Crystal	Symmetry	Case	Theory	Thermal-conductivity-weighted median phonon lifetime [ps]
Al2H3F3	R32	at T = 300 K	ML-r²SCAN	9.0